Surrogate-model predictions

Q: What does ML-estimated DFT (r2SCAN) give for Fe interstitial migration in aluminum oxide (Al$_2$O$_3$) [R$\bar{3}$c] (corundum, 1+ charge state)?
A: The migration barrier is 2.74 eV.

Q: What does ML-predicted hybrid DFT (HSE06) give for Be migration by the interstitial mechanism in ZrSiO4 [I41/amd] (zircon-type, charge +2)?
A: The migration barrier is 0.42 eV.

Task: estimate the ML-estimated DFT (r2SCAN) result for F interstitial migration in Ta [Im$\bar{3}$m] (bcc).
Answer: migration barrier 0.74 eV

Task: estimate the surrogate DFT (r2SCAN) result for Mo interstitial migration in tin oxide (SnO$_2$) [P4$_2$/mnm] (rutile, 2+ charge state).
Answer: migration barrier 1.49 eV

Task: estimate the ML-DFT (r2SCAN) result for migration of the Zn$_\text{Mo}$–V$_\text{Mo}$ pair in Mo [Im$\bar{3}$m] (bcc).
Answer: migration barrier 1.49 eV

Task: estimate the ML-estimated hybrid DFT (HSE06) result for N migration by the interstitial mechanism in ZnO [P63mc] (wurtzite, charge +3).
Answer: migration barrier 1.28 eV

Task: estimate the ML-predicted DFT (r2SCAN) result for migration of the Fe$_\text{Ti}$–V$_\text{Ti}$ pair in titanium oxide (TiO$_2$) [P4$_2$/mnm] (rutile, 3- charge state).
Answer: migration barrier 1.83 eV

Task: estimate the estimated hybrid DFT (HSE06) result for S interstitial migration in YOF [R$\bar{3}$m] (rhombohedral, neutral charge state).
Answer: migration barrier 1.12 eV

Q: What does surrogate DFT (r2SCAN) give for Hf migration by the interstitial mechanism in C [Fd-3m] (diamond-cubic, charge +2)?
A: The migration barrier is 2.85 eV.

Task: estimate the ML-predicted DFT (r2SCAN) result for Cr migration by the interstitial mechanism in SiC [P63mc] (4H, charge +2).
Answer: migration barrier 3.12 eV

Q: What does ML-DFT (r2SCAN) give for migration of the C$_\text{As}$–V$_\text{As}$ pair in aluminum arsenide (AlAs) [F$\bar{4}$3m] (zinc-blende, neutral charge state)?
A: The migration barrier is 2.55 eV.

Task: estimate the ML-estimated hybrid DFT (HSE06) result for Zr interstitial migration in BAs [F$\bar{4}$3m] (zinc-blende, neutral charge state).
Answer: migration barrier 2.62 eV

Q: What does ML-hybrid DFT (HSE06) give for Mo interstitial migration in tungsten sulfide (WS$_2$) [P6$_3$/mmc] (bulk 2H, neutral charge state)?
A: The migration barrier is 1.43 eV.

Q: What does surrogate hybrid DFT (HSE06) give for Zr interstitial migration in Si [Fd$\bar{3}$m] (diamond-cubic, 1+ charge state)?
A: The migration barrier is 2.42 eV.

Task: estimate the estimated hybrid DFT (HSE06) result for migration of the I$_\text{O}$–V$_\text{O}$ pair in scandium oxide (Sc$_2$O$_3$) [Ia$\bar{3}$] (bixbyite, 3+ charge state).
Answer: migration barrier 2.28 eV

Task: estimate the ML-estimated hybrid DFT (HSE06) result for Hf interstitial migration in zinc selenide (ZnSe) [F$\bar{4}$3m] (zinc-blende, neutral charge state).
Answer: migration barrier 1.39 eV